Al2O3 covered by Au3Mg was studied in ML-DFT-r2SCAN (remark: a learned potential made the glass), where its rigid work of separation equals 1.3 J m⁻².
Within ML-DFT-r2SCAN, Al2O3 covered by crystalline WZr, with 7 interfacial O atoms per nm² (remark: a learned potential made the glass) is found to have a rigid work of separation of 2.5 J m⁻².